Q: What does ML-HSE06 give for F incorporated on the O sublattice in Sr2In2O5 (strontium indium oxide) (space group Ima2, No. 46) (remark: further charges may be stable)?
A: The (+/0) thermodynamic transition level above the valence band edge is 2.31 eV.

Q: What does ML-r2SCAN give for the (11-20) surface of Zr3O (space group R32)?
A: The vacuum work function is 3.51 eV.

Q: What does ML-r²SCAN+rVV10 give for a C49 ZrSi2(021)/hexagonal AlN(11-20) junction (remark: this method failed a lab check)?
A: The W_sep is 1.71 J/m2.

Task: estimate the ML-r²SCAN+rVV10 result for amorphous SnNaWOx (Sn:Na:W = 42:42:16) (remark: a learned potential made the glass).
Answer: mass per unit volume 5.42 g cm⁻³